These calculated values have been blurred a little, so none is exact

When W migration by the vacancy mechanism in GeO2 in P42/mnm (rutile, on Ge's site, paired with a vacancy of Ge, charge -2) is calculated with approximate r²SCAN, the migration barrier Em in the [0 0 1] direction is 4.03 eV.